# Neural-network predictions

formula	space group	system	theory	result
BiSSe	C2/m, monoclinic	(20-1) face	ML-RPBE	DFT (RPBE) adsorption energy for H* 0.59 eV
Lu2Ti2O7	Cmc21, orthorhombic	(010) face	an ML model of the study of adsorption in HSE06+D4 (starting from r2SCAN's structures)	ΔE_ads(OH) at the HSE06-D4 level 2.01 eV
La3ThZrAl10	Fmm2, orthorhombic	(010) face	ML-RPBE	DFT (RPBE) adsorption energy for O* -2.14 eV
HfCoSi	Pnma, orthorhombic	(101) face	ML-BEEF-vdW, on RPBE's structures	BEEF-vdW hydrogen adsorption energy E_ads -0.92 eV
Rb3Ba6Sc2AlAs8	Cmcm, orthorhombic	(130) face	ML-RPBE	RPBE adsorption energy of OH -0.96 eV
Sr4Ni3	I-43d, cubic	(100) face	ML-RPBE	DFT (RPBE) adsorption energy for Cl* -2.78 eV
Ta3GaGe2	Cmmm, orthorhombic	(111) face	an ML model of the study of adsorption in HSE06 (starting from r2SCAN's structures)	CO adsorption energy (HSE06) -2.03 eV
Al17Si3Mo4Pt2	P42/mmc, tetragonal	(211) face	ML-RPBE	DFT (RPBE) adsorption energy for O* -1.68 eV
CaScMgIn	F-43m, cubic	(110) face	ML-r²SCAN	energy of hydrogen adsorption with the regularized-restored SCAN (r²SCAN) functional -1.01 eV
Pb4GeTeAs4	R3m	(11-20) surface	an ML model of the study of adsorption in HSE06 (starting from r2SCAN+rVV10's structures)	HSE06-calculated oxygen adsorption energy ΔE_O 0.79 eV
La3N	R-3c, rhombohedral	(11-23) face	ML-r²SCAN	energy of hydrogen adsorption with the regularized-restored SCAN (r²SCAN) functional -1.09 eV
C3H8NaO6P	P21/c	(001) surface	ML-RPBE	DFT (RPBE) adsorption energy for O* 2.81 eV